ML estimates for known or invented materials:

With ML-r²SCAN+rVV10, we obtain for TaRu (110) on a BaSrTi2O6 (110) [perovskite (100)] substrate (remark: this method failed a lab check) a work of interfacial separation of 2.96 J/m².
With ML-r²SCAN+rVV10, we obtain for Ta (100) on a V (100) substrate (remark: this method failed a lab check) a work of interfacial separation of 5.10 J/m².
Calculations on InP (100) on a CaAl4O7 (100) substrate with ML-r²SCAN+rVV10 (remark: this method failed a lab check) yield a work of interfacial separation of 0.80 J/m².
Calculations on CaWO4 (001) on a CaMg2As2 (0001) substrate with ML-r²SCAN+rVV10 (remark: this method failed a lab check) yield a work of interfacial separation of 0.64 J/m².